Estimates, from a fitted model

For each compound: ML-estimated modulus of compression [GPa]; ML-estimated highest optical phonon frequency [cm⁻¹]; ML-estimated thermal conductivity [W/mK]; ML-estimated enthalpy of formation ΔH_f [eV/atom]
cobalt(III) bromide (CoBr3) = 15, 276, 1.3, -0.59
Al0.85N0.15C0.98 = 190, 1033, 15, -0.27
yttrium manganese sulfide Y2Mn2S7 = 65, 413, 1.9, -1.49
platinum arsenide Pt12As5 = 200, 235, 6.5, -0.28
potassium chromium telluride KCrTe2 = 36, 224, 1.9, -0.74
lanthanum iron chloride LaFeCl3 = 40, 293, 1.1, -2.03
intermetallic HfCeZrTi = 69, 229, 11, -0.07
intermetallic LaCu = 47, 126, 20, -0.15
zirconium gallium carbide Zr2GaC = 140, 564, 25, -0.86
bismuth sulfide Bi8S3 = 44, 203, 0.77, -0.16
sodium holmium selenide NaHoSe2 = 42, 191, 2.7, -1.92
titanium iridium selenide Ti2IrSe = 160, 303, 5.8, -0.95
palladium boride PdB (Cmcm, orthorhombic) = 210, 773, 42, -0.20
intermetallic Pr3TlNi = 47, 159, 2.5, -0.40
BaAs12Os4 = 140, 302, 3.9, -0.39
AlAs0.9703N0.0297 = 76, 428, 28, -0.59
tantalum titanium selenide Ta2Ti5Se5 = 90, 302, 2.6, -1.01
GaKSi2O6 = 75, 1105, 3.8, -2.84
IF3 = 13, 601, 1.1, -1.33
intermetallic FeNbZrLi = 120, 396, 14, -0.07
Pd0.88Sn0.12B2O5 = 90, 1237, 10, -1.89
RbC2BrN2 = 9, 2191, 1.4, -0.10
intermetallic Mg0.1Cd0.9 = 48, 167, 53, -0.03
SiSbC = 65, 983, 18, 0.23